Estimates from a network trained on simulations for possibly hypothetical materials

ML-r2SCAN+rVV10 gives the Pd(111)/ML InSe junction a unrelaxed work of separation of 1.16 J/m². ML-r2SCAN+rVV10 gives the Ta₂Se/ML PtS₂ junction a unrelaxed work of separation of 0.38 J/m². ML-r2SCAN+rVV10 gives monolayer MoS2 on CoSi2(111) a unrelaxed work of separation of 0.37 J/m². ML-r2SCAN+rVV10 predicts that the Cd(101̄0)/ML HfSe₂ junction has a unrelaxed work of separation of 0.43 J/m². ML-r2SCAN+rVV10 predicts that the Mo(111)/ML Bi₂Se₃ junction has a unrelaxed work of separation of 4.45 J/m². ML-r2SCAN+rVV10 gives monolayer MoSSe (Se side down) on Sc(0001) a unrelaxed work of separation of 1.97 J/m². ML-r2SCAN+rVV10 predicts that the Cu(111)/ML ZrSe₃ junction has a unrelaxed work of separation of 1.52 J/m². ML-r2SCAN+rVV10 predicts that the Zn(101̄0)/ML PbI₂ junction has a unrelaxed work of separation of 0.25 J/m². ML-r2SCAN+rVV10 predicts that the MoSi₂(110)/ML h-BN junction has a unrelaxed work of separation of 0.36 J/m². ML-r2SCAN+rVV10 predicts that the Hf(101̄0)/ML GaTe junction has a unrelaxed work of separation of 3.92 J/m². ML-r2SCAN+rVV10 gives the Tl(101̄0)/ML WSSe (Se side down) junction a unrelaxed work of separation of 0.37 J/m². ML-r2SCAN+rVV10 predicts that the Cu(100)/ML SnSe₂ junction has a unrelaxed work of separation of 3.07 J/m².